# Output of a DFT surrogate for possibly hypothetical materials

| Compound | Space group | Case | Theory | Remark | Result |
|---|---|---|---|---|---|
| orthorhombic ScHfPt4Ge2 | No. 38 | - | ML-r2SCAN meta-GGA | - | E_form -1.0 eV/atom |
| BaO-terminated barium titanate (001) covered by tin(100) | - | - | ML-r2SCAN+rVV10 with HSE06 band edges | - | Schottky barrier Φn 1.2 eV |
| monoclinic Zr3Mn2Al2InNiPd3 | No. 5 | - | ML-r2SCAN meta-GGA | - | Drude plasma frequency 2.0 eV |
| cubic B4Ge3O12 | No. 220 | - | ML-r2SCANh | without LO-TO splitting | top zone-centre optical mode 1494 cm⁻¹ |
| orthorhombic cobalt sulfarsenide (010) contacted by orthorhombic titanium monosilicide (001) | - | - | ML-r2SCAN+rVV10 with HSE06 band edges | this method failed a lab check | Schottky barrier Φn 0.7 eV |
| tetragonal ThSiS4 | No. 82 | (1 1 0) facet, from the bulk band edges | ML-HSE06 hybrid DFT | - | ionization potential 7.2 eV |
| orthorhombic CoNi4Sn9Te20 | No. 35 | - | ML-r2SCANh | - | E_form -0.2 eV/atom |
| tetragonal TaRh12In3 | No. 123 | - | ML-r2SCAN meta-GGA | - | Drude plasma frequency 4.1 eV |
| cubic NaY3GeTe3 | No. 214 | (1 0 0) facet | ML-r2SCAN meta-GGA | - | ionization potential 4.2 eV |
| orthorhombic Hf3GeO8 | No. 21 | - | ML-HSE06, on the structure from r2SCAN+rVV10 | - | ion-clamped dielectric constant from the HSE06 hybrid functional 4.0 |
| rhombohedral Y3Zn6Ni3Ag2Ir3Pt | No. 160 | - | ML-r2SCAN meta-GGA | - | Drude plasma frequency 3.4 eV |
| monoclinic CoPt3Te8 | No. 12 | (2 0 1) facet | ML-r2SCAN+rVV10 | - | E_vac − EF 4.9 eV |
| amorphous Co55Fe14Nb9P22 | - | - | ML-r2SCAN meta-GGA | a learned potential made the glass | ΔEf -0.2 eV/atom |
| monoclinic Na2AsTe | No. 12 | - | ML-r2SCAN meta-GGA | - | estimated electronic band gap 0.5 eV |
| trigonal InZr3S6 | No. 162 | - | ML-r2SCAN meta-GGA | - | E_form -1.6 eV/atom |
| orthorhombic Tl2Zn3Se4 | No. 21 | - | ML-r2SCAN meta-GGA | - | estimated electronic band gap 1.5 eV |
| tetragonal TiSi2O6 | No. 136 | (1 1 0) facet | ML-r2SCAN+rVV10 | - | ionization potential 8.0 eV |
| orthorhombic Zn2NBr | No. 33 | (1 0 0) facet | ML-r2SCAN meta-GGA | - | E_surf 0.6 J m⁻² |
| film of trigonal thulium oxysulfide (0001) on cubic barium fluoride (110) | - | - | ML-r2SCAN+rVV10 with HSE06 band edges | 4f levels left out | VBO (Tm2O2S relative to BaF2) 4.4 eV |
| monoclinic Rb3AcGe9Bi2Se8 | No. 12 | - | ML-r2SCAN+rVV10 | - | bulk modulus K 31 GPa |
| Mg15PbC8 | F-43m | (110) surface | ML-r2SCAN meta-GGA | - | E_surf 1.1 J m⁻² |
| monoclinic PbBiRhTiO6 | No. 7 | - | ML-r2SCAN meta-GGA | - | modulus of rigidity (G) 62 GPa |
| monoclinic Ba5Sr15Bi8O8 | No. 9 | - | ML-r2SCAN+rVV10 | - | modulus of rigidity (G) 26 GPa |
| amorphous Al2O3/TiO2-doped SiO2 (15.6 mol% Al2O3 and 8.1 mol% TiO2) | - | - | an ML model of a learned potential | - | mass density (ρ) 2.3 g/cc |